A fitted model's guesses for known or invented materials (not calculations).

Calculations on ScAgCr2O8 in I-4 with ML-DFT (r2SCAN) (remark: without LO-TO splitting) yield a maximum zone-center phonon frequency (no LO-TO splitting) of 911 cm⁻¹.
With ML-DFT (r2SCAN), we obtain for amorphous W–In–Se (40 at.% W, 13 at.% In and 47 at.% Se) (remark: a learned potential made the glass) a dielectric constant κ (static) of 18.3.